These calculated values have been blurred a little, so none is exact.

The short answer is that the approximate r2SCAN with HSE06 band edges E_F − E_v at the interface for a C49-TiSi2 contact on GaP (110) (remark: this method failed a lab check: a barrier's change between two contacts on one III–V crystal; this method failed a lab check: a barrier's change between two nitrides or other such compounds on Si or Ge) is 1.27 eV.
Based on approximate r2SCAN+rVV10 with HSE06 band edges, the E_F − E_v at the interface for Pd13Te3 (110) [Fd-3m] on CdSe (110) [F-43m] (remark: this method failed a lab check: a barrier's change between two metals on one substrate) is estimated at 1.10 eV.
With the approximate r2SCAN with HSE06 band edges functional, the E_F − E_v at the interface for FeB4 on 3C-SiC(110) (remark: this method failed its lab check) works out to 1.32 eV.
Evaluating the E_F − E_v at the interface for an ErSi contact on Si (001), with segregated Al (remark: this method failed its lab check; 4f levels left out) with approximate r2SCAN with HSE06 band edges gives about 0.2 eV.
Going by approximate r2SCAN with HSE06 band edges, the E_F − E_v at the interface for crystalline MoN/a-HfSiO4, interfacial oxygen 2 nm⁻² (remark: a learned potential made the glass; doubtful) should be about 3.68 eV.
Applied to YSn3 on GaN(000-1) (remark: this method failed its lab check), approximate r2SCAN with HSE06 band edges gives the E_F − E_v at the interface as about 2.85 eV.
For Ti3AlC (100) [Pm-3m] on BaWO4 (001) [I41/a] (remark: this method failed a lab check: a barrier's change between two metals on one substrate), we find the approximate r2SCAN+rVV10 with HSE06 band edges E_F − E_v at the interface to be 5.1 eV.
Property: E_F − E_v at the interface; system: a LaZn5 contact on Ga2AsP (001) (remark: this method failed its lab check); approximate r2SCAN with HSE06 band edges value: about 0.9 eV.
If you need the E_F − E_v at the interface for 1L-HfSe2 on a Hf (0001) electrode (remark: this method failed a lab check: a barrier's change between two contacts, against spectra), approximate r2SCAN+rVV10 with HSE06 band edges gives 0.6 eV.
For Cu (111) [Fm-3m] on MgB9N (0001) [R-3m] (remark: this method failed a lab check: a barrier's change between two metals on one substrate), the E_F − E_v at the interface at the approximate r2SCAN+rVV10 with HSE06 band edges level of theory is about 0.72 eV.
[approximate r2SCAN with HSE06 band edges] The E_F − E_v at the interface for crystalline Zr3TiN4/a-ZrO2, interfacial oxygen 7 nm⁻² (remark: a learned potential made the glass; doubtful) is about 3.56 eV.
In approximate r2SCAN with HSE06 band edges, the E_F − E_v at the interface associated with a HfW2 contact on BAs (001) (remark: this method failed its lab check) is 0.8 eV.
Next is Co2Si on Si(001), with segregated As (remark: this method failed its lab check), where approximate r2SCAN with HSE06 band edges puts the E_F − E_v at the interface at 1.0 eV.
In this work, the E_F − E_v at the interface for Ir3Si4 (100) [Pnma] on CaSO4 (001) [Cmcm] (remark: this method failed a lab check: a barrier's change between two metals on one substrate) at the approximate r2SCAN+rVV10 with HSE06 band edges level is about 5.01 eV.
Evaluating the E_F − E_v at the interface for YCo5 (0001) [P6/mmm] on InP (111)B [F-43m] (remark: this method failed a lab check: a barrier's change between two metals on one substrate) with approximate r2SCAN+rVV10 with HSE06 band edges gives about 1.25 eV.
For a system consisting of a HfMo2 contact on CdZnTe2 (001) (remark: this method failed its lab check), the approximate r2SCAN with HSE06 band edges E_F − E_v at the interface is about 1.0 eV.
